{"compound": "antimony(0001)/beryllium aluminate (100) (olivine type) interface", "method": "ML-r2SCAN+rVV10 with HSE06 band edges", "Schottky barrier Φ_n [eV]": 5.38}
{"compound": "ruthenium(0001)/Al2SiO5(101) (andalusite type) interface", "method": "ML-r2SCAN+rVV10 with HSE06 band edges", "Schottky barrier Φ_n [eV]": 2.93}
{"compound": "thallium(0001)/hafnium oxide (001) (tetragonal zirconia structure) interface", "method": "ML-r2SCAN+rVV10 with HSE06 band edges", "Schottky barrier Φ_n [eV]": 1.26}
{"compound": "zinc(0001)/zinc oxide (11−20) (wurtzite type) interface", "method": "ML-r2SCAN+rVV10 with HSE06 band edges", "Schottky barrier Φ_n [eV]": 0.00}
{"compound": "iridium(111)/magnesium tungstate (010) (wolframite type) interface", "method": "ML-r2SCAN+rVV10 with HSE06 band edges", "Schottky barrier Φ_n [eV]": 1.15}
{"compound": "titanium nitride (001)/beryllium aluminate (100) (olivine type) interface", "method": "ML-r2SCAN+rVV10 with HSE06 band edges", "Schottky barrier Φ_n [eV]": 4.29}
{"compound": "copper(111)/SnO2-terminated barium stannate (001) (cubic perovskite type) interface", "method": "ML-r2SCAN+rVV10 with HSE06 band edges", "Schottky barrier Φ_n [eV]": 0.03}
{"compound": "tantalum(110)/boron phosphide (110) (zinc blende type) interface", "method": "ML-r2SCAN+rVV10 with HSE06 band edges", "Schottky barrier Φ_n [eV]": 1.22}